# ML estimates for known or invented materials (not calculations)

Calculations on the (100) face of LuHf₂Ni₃Sn₂Bi in Cmc2₁, orthorhombic with ML-r2SCAN yield a work function of 3.80 eV.

With ML-r²SCAN with HSE06's shift, we obtain for amorphous Hf57Si20Al13Zr10 oxynitride with 44% N (remark: a learned potential made the glass; this method failed a lab check) an estimated Tauc gap of 3.60 eV.

Calculations on a nitrogen atom occupying a selenium lattice site in CaMgSe₂ in R3m, rhombohedral with ML-HSE06 (remark: further charges may be stable) yield a transition level above valence band (0/-1) of 0.60 eV.

Calculations on La3Si on amorphous Al2O3 with 2 O/nm² between them with ML-r2SCAN (remark: a learned potential made the glass; this method failed a lab check) yield an effective work function of 3.23 eV.